Neural-network predictions for real and hypothetical materials (not simulated directly):

With ML-r2SCAN+rVV10 with HSE06 band edges, we obtain for CuPd(110) in contact with CaF2(111) (fluorite type) an electron barrier of 4.21 eV.